Surrogate-model predictions

compound & theory & remark & result \\
\hline
L12 NbIr$_3$ (100)/cubic InAs (100) stack & ML-r2SCAN+rVV10 & this method failed a lab check: work of separation & work of separation per unit area 3.5 J/m^2 \\
cubic DyH$_2$ (110)/tetragonal HfSiS (001) stack & ML-r2SCAN+rVV10 & - & work of separation per unit area 1 J/m^2 \\
hexagonal Zn (0001)/C15 MgCu$_2$ (110) stack & ML-r2SCAN+rVV10 & - & work of separation per unit area 2.4 J/m^2 \\
hexagonal Ru$_7$B$_3$ (10$\bar{1}$0)/orthorhombic RuB$_2$ (001) stack & ML-r2SCAN+rVV10 & - & work of separation per unit area 5.2 J/m^2 \\
R-3m Pt2Te3(0001) on Cmcm TiSi2(021) & ML-r2SCAN+rVV10 & - & work of separation per unit area 0.7 J/m^2 \\
Fm-3m ZrN(100) on Cmmm Ta5B6(010) & ML-r2SCAN+rVV10 & - & work of separation per unit area 4.5 J/m^2 \\
Pm-3m Sc3InN(110) on P6/mmm TaB2(10-11) & ML-r2SCAN+rVV10 & - & work of separation per unit area 2.6 J/m^2 \\
rhombohedral HgIn (10$\bar{1}$4)/hexagonal Ti (10$\bar{1}$0) stack & ML-r2SCAN+rVV10 & - & work of separation per unit area 2.7 J/m^2 \\
tetragonal Ta$_3$B$_2$ (100)/orthorhombic Pt$_2$Ge$_3$ (100) stack & ML-r2SCAN+rVV10 & - & work of separation per unit area 5.7 J/m^2 \\
Ga (010)/RhSi (110) interface & ML-r2SCAN+rVV10 & this method has passed no lab check, and failed one on pairs that react & interface separation energy 2.1 J/m^2 \\
Nb (110)/La-terminated La$_2$SiO$_5$ (010) interface & ML-r2SCAN+rVV10 & this method failed a lab check: a work of adhesion's change between two substrates & interface separation energy 1.5 J/m^2 \\
fcc Ag (100)/cubic BaZrO$_3$ (110) stack & ML-r2SCAN+rVV10 & this method failed a lab check: work of separation & work of separation per unit area 0.8 J/m^2 \\
Fm-3m YH2(111) on Pbam Y4C5(010) & ML-r2SCAN+rVV10 & - & work of separation per unit area 2.5 J/m^2 \\
trigonal Ag$_2$F (01$\bar{1}$1)/marcasite-type OsSb$_2$ (010) stack & ML-r2SCAN+rVV10 & this method failed a lab check: work of separation & work of separation per unit area 1.1 J/m^2 \\
Pbam Ru5Si3(110) on I-42d CdGeAs2(110) & ML-r2SCAN+rVV10 & this method failed a lab check: work of separation & work of separation per unit area 2.6 J/m^2 \\
orthorhombic MoO$_3$ (100)/orthorhombic GeSe (001) stack & ML-r2SCAN+rVV10 & - & work of separation per unit area 0.3 J/m^2 \\
Fm-3m NdS(100) on Pnma Nb2C(011) & ML-r2SCAN+rVV10 & - & work of separation per unit area 1.7 J/m^2 \\
P43212 ZnP2(001) on Fd-3m Ge(100) & ML-r2SCAN+rVV10 & - & work of separation per unit area 0.9 J/m^2 \\
Pt (111)/tetragonal zirconia-structured HfO$_2$ (001) interface & ML-r2SCAN+rVV10 & this method failed a lab check: a work of adhesion's change between two substrates & interface separation energy 1.3 J/m^2 \\
Cmcm SnSe(010) on Fm-3m NaBr(100) & ML-r2SCAN+rVV10 & - & work of separation per unit area 0.3 J/m^2 \\
Pm-3m YbHg(110) on P-421c Pd4Se(100) & ML-r2SCAN+rVV10 & - & work of separation per unit area 3.3 J/m^2 \\
cubic YSe (100)/rhombohedral Ca$_2$PI (10$\bar{1}$4) stack & ML-r2SCAN+rVV10 & this method failed a lab check: work of separation & work of separation per unit area 0.4 J/m^2 \\
cubic ScPd$_3$ (110)/hexagonal WC (10$\bar{1}$0) stack & ML-r2SCAN+rVV10 & - & work of separation per unit area 3.6 J/m^2 \\
fluorite-type NiSi$_2$ (111)/tetragonal Hf$_2$Si (001) stack & ML-r2SCAN+rVV10 & - & work of separation per unit area 3.8 J/m^2 \\
Fm-3m HoAs(100) on P-6m2 ZrTe(11-20) & ML-r2SCAN+rVV10 & - & work of separation per unit area 1.2 J/m^2 \\
monoclinic Cu$_2$GeSe$_3$ (010)/cubic Bi$_2$Sn$_2$O$_7$ (110) stack & ML-r2SCAN+rVV10 & - & work of separation per unit area 0.7 J/m^2 \\
P42/ncm AuBr(001) on F-43m InSb(100) & ML-r2SCAN+rVV10 & - & work of separation per unit area 0.3 J/m^2 \\
cubic TbHg (111)/rhombohedral KLaTe$_2$ (0001) stack & ML-r2SCAN+rVV10 & this method failed a lab check: work of separation & work of separation per unit area 0.7 J/m^2 \\
Fm-3m CaS(100) on I-43m Li3NbO4(110) & ML-r2SCAN+rVV10 & - & work of separation per unit area 0.8 J/m^2 \\
Y (0001)/rutile-structured TiO$_2$ (100) interface & ML-r2SCAN+rVV10 & this method failed a lab check: a work of adhesion's change between two substrates & interface separation energy 2.6 J/m^2 \\
Na (110)/LiCl (001) interface & ML-r2SCAN+rVV10 & this method failed a lab check: a work of adhesion's change between two substrates & interface separation energy 0.3 J/m^2 \\
rock-salt InTe (110)/tetragonal Ta$_2$B (101) stack & ML-r2SCAN+rVV10 & - & work of separation per unit area 2.3 J/m^2 \\